Estimated by a model fitted to DFT

- orthorhombic Ag2GeS3(110) on top of cubic SrF2(111): surrogate r²SCAN+rVV10 work of separation 0.37 J/m²
- Rh(001)/Al-terminated Ti3AlC2(0001) interface: surrogate r²SCAN+rVV10 (remark: this method has passed no lab check, and failed one on pairs that react) work of separation 5.59 J/m²
- hexagonal Mo2GaC(0001) on top of cubic Cu3Au(110): surrogate r²SCAN+rVV10 work of separation 4.02 J/m²
- cubic ScNi2(111) on top of hexagonal MoTe2(0001): surrogate r²SCAN+rVV10 (remark: this method failed a lab check: work of separation) work of separation 1.38 J/m²